Approximate values from a learned model for known or invented materials (not simulated directly)

compound; space group; system; theory; remark; result
Cmcm ScSi(111) on Pm-3m BaSnO3(100), coincidence cell 3; -; -; ML-r2SCAN+rVV10; this method failed a lab check; work of separation 2.20 J/m²
Cu2WS4 homobilayer; -; -; ML-r2SCAN+rVV10; this method failed a lab check; work of separation 0.274 J/m²
Ag2CoI4; #121; -; ML-HSE06; -; estimated band gap 2.96 eV
glassy As-Se-S-Si (28 at.% Se, 21 at.% S and 13 at.% Si, balance As); -; -; ML-HSE06; a learned potential made the glass; estimated gap without tail states 2.43 eV
amorphous N89Si7La4 oxide; -; -; ML-r2SCAN with HSE06's shift; "a learned potential made the glass; this method failed a lab check"; estimated Tauc gap 4.46 eV
Mg3Ga2Ge3O12; #230; Ga antisite on the Ge site; ML-DD-RSH-CAM; further charges may be stable; transition level above valence band (0/-1) 2.41 eV
Nb2Sn; #194; (11-20) face; ML-r2SCAN+rVV10; -; work function 4.49 eV
Y2Pt4GeP3; #99; -; ML-r2SCAN; -; bulk modulus 154 GPa
Zn2In4GaPd4Pt5; #123; -; ML-r2SCAN; -; shear modulus 43.0 GPa
Fe4Pt5Al10; #166; (0001) face; ML-r2SCAN; -; work function 4.44 eV
Ta3Mn2H10C6Se2N11; P-1; (11-1) surface; ML-r2SCAN+rVV10; -; surface energy 0.33 J/m²
Ag2MgCr2O8; #38; -; ML-r2SCAN; -; estimated band gap 1.38 eV
BiGaTe2; #160; at 300 kelvin; ML-r2SCAN+rVV10; -; isotopically pure lattice thermal conductivity 1.17 W/(m K)
In0.6875Ga0.3125As/In0.625Al0.375As on a (001) GaSb substrate; -; -; ML-HSE06 + spin-orbit coupling; this method failed a lab check; electron barrier from the first layer into the second 0.46 eV
WNi2Ir2; C2/m; -; ML-r2SCAN; -; energy of formation -0.12 eV per atom
Sn3Sb5Te2S7; #107; neutral missing S atom, sulfur-rich environment; ML-r2SCAN+rVV10; -; defect formation energy 1.16 eV
Fm-3m PbTe(100) on top of P-4m2 CuCdSe2(100) [zincblende (110)]; -; -; ML-r2SCAN+rVV10 with HSE06 band edges; -; valence offset (film less substrate) 0.51 eV
Ca4Zn2Ga; R-3m; -; ML-r2SCAN; -; bulk modulus 30.7 GPa
kieserite (MgSO4·H2O); -; Fe dopant on a Mg site; ML-DD-RSH-CAM; further charges may be stable; transition level above valence band (+1/0) 3.73 eV
Zr2TaAl2; #127; -; ML-r2SCAN; -; resistivity at 300 K 58 μΩ cm
C2/m NbAs2(20-1)/P-43m Cu3TaS4(110) interface; -; -; ML-r2SCAN+rVV10 with HSE06 band edges; this method failed a lab check; electron barrier 1.76 eV
Sr3Mg2In3; #63; -; ML-r2SCAN; -; energy of formation -0.42 eV per atom
NaI·2H2O; #2; (11-1) face; ML-r2SCAN; -; ionization potential 6.21 eV
PtIn2/β-Ga2O3(100) interface; -; -; ML-r2SCAN; -; interface energy 1.24 J/m²
glassy Zr31.4Lu8.3O30.1N30.1; -; -; ML-r2SCAN with HSE06's shift; "a learned potential made the glass; this method failed a lab check"; estimated Tauc gap 3.01 eV
K(110) on LiNbO3(11−20); -; -; ML-r2SCAN+rVV10 with HSE06 band edges; -; electron barrier 0.27 eV
Tl2S3; #36; at 300 kelvin; ML-r2SCAN+rVV10; -; isotopically pure lattice thermal conductivity 0.48 W/(m K)
SrGeN2; I-42d; -; ML-r2SCAN; without LO-TO splitting; top optical phonon 787 cm⁻¹
Ag3GeF6; Pnnm; -; ML-r2SCAN; -; energy of formation -1.75 eV per atom
Mg4Fe4SiAg2Sn; #15; -; ML-r2SCAN; -; resistivity at 300 K 52 μΩ cm
Cu(111) on KBr(110); -; -; ML-r2SCAN+rVV10 with HSE06 band edges; -; electron barrier 2.30 eV
rocksalt TiO; -; (111) face; ML-r2SCAN; -; surface energy 1.35 J/m²